Se-S-Ga-Ca glass (26 at.% S, 19 at.% Ga and 12 at.% Ca, balance Se) by ML-DFT-r2SCAN (remark: a learned potential made the glass) → static dielectric constant 11
monoclinic HfLaCaN₃ (space group P2₁/m) by ML-DFT-r2SCAN → effective hole mass 0.9 m_e
amorphous Ti40Zr36La24 oxide by ML-DFT-r2SCAN (remark: a learned potential made the glass) → form. energy -3.1 eV per atom
monoclinic ReW₇InSr₂₃N₃₂ (space group Cm), (010) surface by ML-DFT-r2SCAN → γ_surf 0.9 J/m^2
amorphous Al49Si38Ti13 oxide by ML-DFT-r2SCAN (remark: a learned potential made the glass) → estimated band gap E_g including band-tail states 3.1 eV
La2(CN2)3 (space group C2/c), (21-1) surface by ML-DFT-r2SCAN → ionization potential (IP) 5.7 eV
Be2SiTe4 (space group I-4), (114) surface by ML-r2SCAN+rVV10 → γ_surf 0.6 J/m^2
tetragonal CuZnTl₄PS₇ (space group P4̄) by ML-HSE06+D3 → formation energy per atom -0.4 eV per atom